* Ti5Si3As (space group P6_3/mcm, no. 193): ML-r2SCAN absorption of a small sphere in water (700 to 1350 nm) 4.85 μm²/μm³
* magnesium tin oxide Mg3Sn2O7 (space group Imm2, no. 44): ML-r2SCAN highest polar longitudinal frequency 750 cm-1
* YBi2O4Cl (space group P4/mmm): ML-r2SCAN volume 16.9 Å³/atom
* La2PdRu3Al4 (space group P-4m2): ML-r2SCAN absorption of a small sphere in water (700 to 1350 nm) 4.82 μm²/μm³
* TiY6Si2 (space group P4/mmm): ML-r2SCAN longitudinal sound speed 5.02 km/s
* Ca-Ir-Ga compound Ca6Ir5Ga (space group P-1, no. 2): ML-r2SCAN spin polarisation at Fermi level -5 %
* Sr11Ni4Al9 (space group Cmmm): ML-r2SCAN lowest plasma frequency 1.51 eV
* Y-Pt-Al compound Y6PtAl2 (space group P4_2/mnm, no. 136): ML-r2SCAN least unscreened plasma energy over polarisations 1.62 eV
* La-Ni-Au compound La2NiAu2 (space group C2/m, no. 12): ML-r2SCAN elastic constant (C11) 90 GPa
* Ca6C2AsS3 (space group C2/m, no. 12): ML-r2SCAN interband ε2 (1 eV) 2.13
* Mn2OGa (space group F-43m, no. 216): ML-r2SCAN absorption of a small sphere in water (400 to 700 nm) 16.9 μm²/μm³
* Ba-La-Al-Ir compound Ba2La3Al2Ir9 (space group R-3m, no. 166): ML-r2SCAN states at the Fermi level 0.626 per eV per atom